Estimated by a model fitted to DFT

Sc2O3 in Ia-3, interstitial Se diffusion, bixbyite, charge 0 by ML-predicted r2SCAN → migration energy 1.18 eV